Compound & Symmetry & System & Functional & Result \\
\hline
SnZn2Zr2 & No. 189 & (10-10) surface & ML-RPBE & RPBE-calculated hydrogen adsorption energy ΔE_H* -0.8 eV \\
Ba4TiSi5 & No. 73 & (0 1 1) surface & an ML model of the study of adsorption in HSE06+D4 (starting from r2SCAN's structures) & ΔE_ads(CO) at the HSE06-D4 level -1.6 eV \\
Ga4Cu4Pr3 & No. 71 & (0 1 1) surface & ML-DFT (r2SCAN) & CO adsorption energy (r2SCAN) -1.4 eV \\
Pr5Zr3Si2N10 & P21 & (010) surface & an ML model of the study of adsorption in HSE06 (starting from r2SCAN's structures) & ΔE_N* (HSE06) -0.3 eV \\
Al3PS3 & No. 31 & (1 2 0) surface & ML-RPBE & RPBE-calculated hydrogen adsorption energy ΔE_H* 0.5 eV \\
Au7SiAl2 & I4/mmm & (114) surface & ML-RPBE & RPBE adsorption energy of OOH 2.9 eV \\
Y3AsTe3 & No. 11 & (0 1 3) surface & ML-RPBE & RPBE adsorption energy of OH -0.2 eV \\
Cr3Ta2As3 & C2/m & (001) surface & ML-RPBE & RPBE adsorption energy of CO -1.5 eV \\
Ti3CaN & No. 31 & (2 3 0) surface & ML-DFT (r2SCAN) & chlorine adsorption energy calculated with the r²SCAN functional -3.3 eV \\
Ni5ZrSi2 & No. 71 & (1 0 1) surface & ML-RPBE & RPBE-calculated nitrogen adsorption energy ΔE_N* -0.7 eV \\
Co3SmP2 & No. 59 & (0 1 1) surface & ML-DFT (r2SCAN) & CO adsorption energy (r2SCAN) -2.3 eV \\
Pt2SrAs2 & No. 139 & (1 1 0) surface & ML-RPBE & RPBE adsorption energy of CO -0.8 eV \\